## ScNiP (space group Pnma, No. 62)
ML-r2SCAN results
plasma frequency: 0.76 eV